Surrogate-model predictions for real and hypothetical materials (not calculations)

At the ML-r²SCAN+rVV10 level, AlZn₄In₃S₂O₆ (Pmc2₁) shows an E_f of -1.60 eV per atom.

According to ML-r²SCAN+rVV10, MoP(101̄0) on Sc₂S₃(001), coincidence cell 2 (remark: this method failed a lab check) has an interface separation energy of 0.60 J m⁻².

At the ML-r²SCAN+rVV10 with HSE06 band edges level, Zn₂PN₃(100) contacted by HoRh(110) (remark: this method failed a lab check; 4f levels left out) shows a φBn of 1.97 eV.

According to ML-r²SCAN, amorphous Pt50Si50 oxynitride with 42% N (remark: a learned potential made the glass) has a dielectric constant κ (static) of 10.9.

At the ML-r²SCAN level, Zr₂(CN₂)N₂ (P3̄m1) shows an ε∞ (r2SCAN) of 6.19.

According to ML-r²SCAN+rVV10 with HSE06 band edges, Ca₂Ge(001) contacted by ZrGe₂(010) (remark: this method failed a lab check) has a φBn of 0.62 eV.

At the ML-r²SCAN with hybrid band edges level, TaLuO₄/4H-SiC (remark: a learned potential made the glass; this method failed a lab check) shows a conduction band lineup (TaLuO₄ measured from 4H-SiC) of 0.37 eV.

According to ML-PBEsol, Ca₄SiO₂(1 1 0) surface (P2/m) has an E_vac − EF of 2.41 eV.

According to ML-r²SCAN+rVV10, melt-quenched amorphous 40Sc₂O₃·20Al₂O₃·40HfO₂ (remark: a learned potential made the glass) has a mass per unit volume of 5.36 g/cm3.

At the ML-r²SCAN with HSE06 band edges level, Nb₃Ge/6H-SiC(0001̄) (remark: this method failed a lab check) shows a φBn of 1.23 eV.

According to ML-r²SCAN, Bi₁₂PdO₂₀(3 0 1) surface (I23) has a specific surface energy of 0.55 J m⁻².

At the ML-r²SCAN+rVV10 level, HgBeTe₂ (R32) shows an estimated Eg of 1.22 eV.

At the ML-r²SCAN with HSE06 band edges level, Al on Ge's site in Ag8GeS6 (Pna21) (in the growth that favours it most) (remark: further charges may be stable) shows a midgap formation energy of 0.23 eV.

According to ML-r²SCAN, a stack with a mixed oxide of samarium (75%) and uranium (25%) between amorphous SiO₂ and amorphous HfO₂ (remark: a learned potential made the glass; this method failed a lab check; the HfO2 is largely crystalline) has a threshold-voltage change (ΔVTH) of -0.332 V.

According to ML-HSE06, a Mn atom occupying an O lattice site (Mn_O) in Ti₂SnO₅ (C2/m) (remark: further charges may be stable) has a (+/0) defect level above the top of the valence band of 1.26 eV.

According to ML-r²SCAN+rVV10, amorphous C84B6N10 at 3.057 g/cm³ (remark: a learned potential made the glass) has a Young's modulus of 651 GPa.

At the ML model of a dielectric-dependent hybrid with spin–orbit coupling level, β-AlGaO3/β-Al0.75In0.5Ga0.75O3 on β-Al0.5Ga1.5O3(−201) (remark: this method failed a lab check) shows a valence band lineup (β-AlGaO₃ measured from β-Al₀.₇₅In₀.₅Ga₀.₇₅O₃) of -0.54 eV.

At the ML-r²SCAN+U level, Tl₂PuO₂(VO₄)₂ (C2/m) shows an estimated Eg of 1.82 eV.

According to ML-r²SCAN, Ba20Be9Ge3F4 (I4/mcm) has a rigidity modulus of 13.0 GPa.

At the ML-r²SCAN level, ScSbO₄ (P2/c) shows a low-frequency dielectric constant of 14.1.

At the ML-r²SCAN level, LaIrGaN (P4/nmm) shows an electrical resistivity at 300 K of 36.2 micro-ohm cm.

At the ML-r²SCAN level, Y₃PtZn₃Si₂ (Cm) shows an intraband plasma frequency of 2.79 eV.

At the ML-r²SCAN+rVV10 level, the interface between W(110) and TaN(101̄0) (tungsten carbide type) (remark: this method failed a lab check) shows a work of interfacial separation per unit area of 3.68 J m⁻².

According to ML-r²SCAN+rVV10, AgLiPaBr6 (P-31c) has an electron effective mass of 22.2 m0.